crystal; functional; remark; VBM of the first layer relative to the second layer [eV]
ZnCdSe (Zn fraction 0.4375)/In₀.₁₈₇₅Al₀.₈₁₂₅As₀.₄₃₇₅P₀.₅₆₂₅ grown on InP(001); ML-HSE06+SOC; this method failed a lab check; -0.4